Estimated by a model fitted to DFT

At the ML-predicted HSE06 level, a pair made of a substitutional Sc atom and a substitutional Al atom in elemental silicon-I (remark: shallow levels aren't counted) shows a transition level above valence band (0/-1) of 0.77 eV. At the estimated HSE06 level, a pair made of a Li interstitial defect and Fe substituting for Al in θ-aluminum(III) oxide (C2/m) (remark: shallow levels aren't counted) shows a transition level below conduction band (+2/+1) of 6.34 eV. According to ML-predicted HSE06, a pair made of a Be interstitial defect and C substituting for Hf in m-hafnium(IV) oxide (remark: shallow levels aren't counted) has a transition level above valence band (0/-2) of 4.3 eV. According to surrogate HSE06, interstitial C next to interstitial Ga in β-Ga2O3 (C2/m) has a binding energy (positive if they attract) (Fermi level at the host's own trapped hole's level) of -1.49 eV. At the ML-estimated HSE06 level, a pair made of a Na interstitial defect and a Mn interstitial defect in 2H-moly disulfide (P63/mmc) shows a binding energy (positive if they attract) (Mn_i(0) + Na_i(+1) → Mn_i–Na_i(+1)) of 0.08 eV. According to ML-HSE06, a pair made of a K interstitial defect and P substituting for Si in α-quartz silicon(IV) oxide (P3221) (remark: shallow levels aren't counted) has a transition level above valence band (0/-2) of 7.41 eV. At the ML-predicted HSE06 level, S on O's site next to W on Zr's site in monoclinic ZrO2 (P21/c) (remark: shallow levels aren't counted) shows a transition level above valence band (+1/0) of 3.4 eV. According to estimated HSE06, a pair made of Zn substituting for Si and Mg substituting for Si in β-trisilicon tetranitride (P63/m) (remark: shallow levels aren't counted) has a transition level above valence band (-2/-3) of 2.12 eV. At the surrogate HSE06 level, a pair made of a Ni interstitial defect and B substituting for Si in 4H-carborundum (remark: shallow levels aren't counted) shows a transition level above valence band (0/-1) of 1.89 eV. At the surrogate HSE06 level, S on P's site next to interstitial Fe in zinc-blende InP (F-43m) (remark: shallow levels aren't counted) shows a transition level above valence band (+2/+1) of 0.53 eV. At the ML-predicted HSE06 level, a pair made of Sb substituting for Al and an Al-on-La antisite defect in rhombohedral lanthanum aluminium oxide (R-3c) shows a binding energy (positive if they attract) (Al_La(-1) + Sb_Al(0) → Al_La–Sb_Al(-1)) of 0.79 eV. At the estimated r²SCAN level, diffusion of interstitial Br in zinc blende gallium(III) antimonide (F-43m) (q = -1) shows a migration barrier of 0.91 eV.